Estimates for ideal, clean interfaces

Within ML-r2SCAN+rVV10, C2/c Bi2Ti4O11(20-1) on P-3m1 Sm2O2S(0001) is found to have a work per unit area to separate the interface into two free surfaces of 0.92 J/m^2.